# Approximate values from a learned model for materials that may not exist (not calculations)

Calculations on Gd4GaSbS9 (space group Aea2) with ML-r²SCAN yield a mean electron mass of 7.2 m_e. With ML-r²SCAN+rVV10 with HSE06 band edges, we obtain for SrTiO3 (100) (Pm-3m) grown on Gd3GaO6 (110) (Cmc21) (remark: 4f levels left out) a valence offset (film less substrate) of 0.09 eV. With ML-r²SCAN+rVV10, we obtain for the Na3OCl (100) (Pm-3m)/Ta2B (101) (I4/mcm) interface (remark: this method failed a lab check) a work of separation of 2.46 J/m². With ML-r²SCAN, we obtain for TcPO5 (space group C2/c) a mean electron mass of 1.40 m_e. Calculations on Ga4Na2O7 (space group P-1) with ML-r²SCAN yield an electronic permittivity of 3.14. With ML-r²SCAN, we obtain for BaSiAs2(101) (space group I4/mcm) an ionization energy of 3.90 eV. With ML-r²SCAN, quasi-harmonic to first order, we obtain for ScBO3 (space group R-3c) a mean linear thermal expansion at 300 K by r2SCAN of 4.9 10⁻⁶/K. Calculations on P63/mmc Ti2InN(10-10) on Fm-3m TiC(100) with ML-r²SCAN+rVV10 (remark: this method failed a lab check) yield a work of separation of 1.65 J/m². Calculations on Fm-3m LiCl(100) on P-43m Cu3TaS4(110) with ML-r²SCAN+rVV10 (remark: this method failed a lab check) yield a work of separation of 0.42 J/m². With ML-r²SCAN+U and HSE06, we obtain for CuSnO3 (space group P63/mmc) an electronic permittivity of 4.33. Calculations on V7O9 (space group Pnma) with ML-HSE06, on the structure from r²SCAN yield an electronic permittivity in HSE06 of 9.0. With ML-HSE, we obtain for an Al-for-Zn substitution (Al_Zn) in ordered Mg0.5Zn0.5Se (space group Pmn21) (remark: further charges may be stable) a transition level above valence band (+1/0) of 2.98 eV.